Q: What does ML-DFT (r2SCAN) give for neutral $\mathrm{Va_{Ba}}$ in ScBaO (space group Cmce) (Ba-rich chemical potentials)?
A: The ΔE$_{f}$ is 1.84 eV.

Task: estimate the ML-DFT (r2SCAN) result for neutral $\mathrm{Va_{Cr}}$ in La$_{3}$CrMoO$_{6}$S$_{3}$ (space group P6$_{3}$/m) (Cr-rich chemical potentials).
Answer: ΔE$_{f}$ 5.12 eV

Q: What does ML-r2SCAN+U give for neutral $\mathrm{Va_{O}}$ in MnBeGe$_{2}$O$_{6}$ (space group C2/c) (O-rich chemical potentials)?
A: The ΔE$_{f}$ is 3.73 eV.

Task: estimate the ML-DFT (r2SCAN) result for neutral $\mathrm{Va_{Mg}}$ in MgP$_{2}$ (space group Pna2$_{1}$) (Mg-rich chemical potentials).
Answer: ΔE$_{f}$ 4.15 eV